| formula | space group | system | method | remark | result |
|---|---|---|---|---|---|
| CdBe4Se5 | I-4m2, no. 119 | - | ML-hybrid DFT (HSE06) | - | ε_inf 5.69 |
| BaTcF6 | R-3, no. 148 | - | ML-DFT (r2SCAN) | - | electron effective mass 19.4 m₀ |
| Co15SiSn18W4 | P1, no. 1 | - | ML-DFT (r2SCAN) | - | formation energy from the elements 0.11 eV atom⁻¹ |
| Cu2MgAl2Te5 | Cm, no. 8 | - | ML-DFT (r2SCAN) | without LO-TO splitting | top zone-centre optical mode 356 cm⁻¹ |
| Fe15WGe16 | Cm, no. 8 | - | ML-DFT (r2SCAN) | - | formation energy from the elements 0.09 eV atom⁻¹ |
| cadmium aluminum selenide | Pbca, no. 61 | - | ML-DFT (r2SCAN) | - | electronic part of the relative permittivity at the r²SCAN level 5.53 |
| Cs2LaF5 (101) | Pnma, no. 62 | - | ML-DFT (r2SCAN) | - | E_vac − E_VBM 6.86 eV |
| CsBa2NpO5 | Immm, no. 71 | copper substituting for oxygen, optimal growth conditions for forming the defect | ML-r2SCAN with HSE06 band edges | further charges may be stable | formation energy with the Fermi level at midgap 2.21 eV |
| amorphous Ga0.8Ta0.2O1.7 on GaN | - | - | ML-r2SCAN with hybrid band edges | a learned potential made the glass; this method failed a lab check | conduction-band offset ΔE_c (Ga0.8Ta0.2O1.7 relative to GaN) 0.98 eV |
| lithium gallium ditelluride (110) | I-42d, no. 122 | - | ML-DFT (r2SCAN) | - | E_vac − E_VBM 5.77 eV |
| Li5VS4F2 | Amm2 | - | ML-DFT (r2SCAN) | without LO-TO splitting | top zone-centre optical mode 585 cm⁻¹ |
| columbium | - | Mn at infinite dilution | ML-DFT (r2SCAN) | - | impurity solution energy relative to its pure element 0.19 eV |
| melt-quenched amorphous B0.41H0.38N0.21 (mass density 2.618 g cm⁻³) | - | - | ML-DFT (r2SCAN) | a learned potential made the glass | static relative permittivity 8.6 |
| In4Ag4Te3Se3O2 | P1, no. 1 | - | ML-DD-RSH-CAM with spin-orbit coupling | - | estimated energy band gap 1.07 eV |
| KTl(SeH)2 (231) | I4/m, no. 87 | - | ML-DFT (r2SCAN) | - | surface energy σ 0.14 J m⁻² |
| In4N6Te5 | P3 | (10-11) surface | ML-r2SCAN+rVV10 | - | surface energy σ 0.45 J m⁻² |